Machine-learning estimates, not calculations

tetragonal Y₂BiO₂ (101) on top of cubic CaF₂ (111) was studied in surrogate r2SCAN+rVV10 (remark: this method failed a lab check: work of separation), where its ideal work of separation equals 0.87 J/m².

L12 VIr₃ (110) on top of orthorhombic LaGaO₃ (001) was studied in surrogate r2SCAN+rVV10 (remark: this method failed a lab check: work of separation), where its ideal work of separation equals 2.6 J/m².

Within surrogate r2SCAN+rVV10, rhombohedral RbErO₂ (0001) on top of hexagonal BN (0001) is found to have an ideal work of separation of 0.19 J/m².

rutile IrO₂ (110) on top of tetragonal TaMoN (001) was studied in surrogate r2SCAN+rVV10, where its ideal work of separation equals 3.49 J/m².

Within surrogate r2SCAN+rVV10, cubic Pd₃Sn (111) on top of tetragonal PrOI (001) (remark: this method failed a lab check: work of separation) is found to have an ideal work of separation of 0.41 J/m².

Fm-3m Co2MnSi(110) on Pm-3m MgAg(100) was studied in surrogate r2SCAN+rVV10, where its ideal work of separation equals 2.5 J/m².

a film of Ba (110) on LiGaO₂ (010) was studied in surrogate r2SCAN+rVV10 (remark: this method failed a lab check: a work of adhesion's change between two substrates), where its ideal work of separation equals 1.68 J/m².

Within surrogate r2SCAN+rVV10, Cmcm Fe3Al2Si4(021) on Pm-3m Cu3Au(100) is found to have an ideal work of separation of 3.43 J/m².

orthorhombic Pd₃S (110) on top of monoclinic Ga₂Se₃ (010) was studied in surrogate r2SCAN+rVV10 (remark: this method failed a lab check: work of separation), where its ideal work of separation equals 1.5 J/m².

rhombohedral Y₂C (0001) on top of cubic ThN (100) was studied in surrogate r2SCAN+rVV10, where its ideal work of separation equals 1.38 J/m².

Within surrogate r2SCAN+rVV10, Fm-3m SnF3(100) on P-3m1 MgBe2N2(0001) is found to have an ideal work of separation of 0.55 J/m².

Within surrogate r2SCAN+rVV10, a film of Rh (001) on WC-terminated W₂C (110) (remark: this method has passed no lab check, and failed one on pairs that react) is found to have an ideal work of separation of 5.17 J/m².

Within surrogate r2SCAN+rVV10, P4/mmm TiAl(110) on I4/mmm In(001) is found to have an ideal work of separation of 1.98 J/m².

Within surrogate r2SCAN+rVV10, cubic YB₁₂ (100) on top of cubic ZrMo₂ (100) is found to have an ideal work of separation of 5.73 J/m².

CrB-type NiB (111) on top of orthorhombic ZnSiN₂ (100) was studied in surrogate r2SCAN+rVV10 (remark: this method failed a lab check: work of separation), where its ideal work of separation equals 2.44 J/m².

Within surrogate r2SCAN+rVV10, cubic ZrRh₃ (100) on top of oP₁₀-CrB₄ (100) is found to have an ideal work of separation of 5.8 J/m².

a film of Ir (001) on rutile-type GeO₂ (101) was studied in surrogate r2SCAN+rVV10 (remark: this method failed a lab check: a work of adhesion's change between two substrates), where its ideal work of separation equals 2.07 J/m².

P4/nmm InBi(001) on Pnma ZrGe(001) was studied in surrogate r2SCAN+rVV10, where its ideal work of separation equals 1.02 J/m².

rock-salt CdO (100) on top of cubic AlAs (110) was studied in surrogate r2SCAN+rVV10, where its ideal work of separation equals 1.43 J/m².

orthorhombic YGe (010) on top of rhombohedral KLaS₂ (10-11) was studied in surrogate r2SCAN+rVV10 (remark: this method failed a lab check: work of separation), where its ideal work of separation equals 0.78 J/m².

Within surrogate r2SCAN+rVV10, R-3m HgIn(01-12) on P63/mmc Pm(0001) is found to have an ideal work of separation of 2.16 J/m².

cubic SrMg (110) on top of tetragonal LaOF (100) was studied in surrogate r2SCAN+rVV10 (remark: this method failed a lab check: work of separation), where its ideal work of separation equals 1.21 J/m².

Within surrogate r2SCAN+rVV10, P63/mmc PdTe(0001) on Fd-3m YNi2(100) is found to have an ideal work of separation of 3.64 J/m².

Within surrogate r2SCAN+rVV10, tetragonal WSi₂ (001) on top of orthorhombic BaPd (010) is found to have an ideal work of separation of 1.74 J/m².

Fm-3m ZrN(100) on Pnma LaScO3(100) was studied in surrogate r2SCAN+rVV10 (remark: this method failed a lab check: work of separation), where its ideal work of separation equals 1.78 J/m².

monoclinic TaS₃ (10-2) on top of tetragonal BaHI (001) was studied in surrogate r2SCAN+rVV10 (remark: this method failed a lab check: work of separation), where its ideal work of separation equals 0.16 J/m².

P63/m AcCl3(10-10) on P42/mnm ZnF2(100) was studied in surrogate r2SCAN+rVV10, where its ideal work of separation equals 0.77 J/m².

Within surrogate r2SCAN+rVV10, hexagonal AlB₂ (0001) on top of hexagonal BN (0001) (remark: this method failed a lab check: work of separation) is found to have an ideal work of separation of 0.38 J/m².

Fd-3m ZnAl2O4(100) on R-3m LiCoO2(10-14) was studied in surrogate r2SCAN+rVV10, where its ideal work of separation equals 2.13 J/m².

Within surrogate r2SCAN+rVV10, Pm-3m HoHg(110) on Pnma Ru2Si(010) is found to have an ideal work of separation of 3.18 J/m².

Within surrogate r2SCAN+rVV10, tetragonal Nb₅Se₄ (110) on top of cubic YB₆ (110) is found to have an ideal work of separation of 1.32 J/m².

face-centered cubic Ni (100) on top of rhombohedral NaHoS₂ (10-14) was studied in surrogate r2SCAN+rVV10 (remark: this method failed a lab check: work of separation), where its ideal work of separation equals 1.73 J/m².